A fitted model's guesses for possibly hypothetical materials (not first-principles results).

ErSi/N-terminated diamond(110) interface by ML-r2SCAN => interface energy 4.6 J/m²
TiAl/diamond(111) interface by ML-r2SCAN => interface energy 2.4 J/m²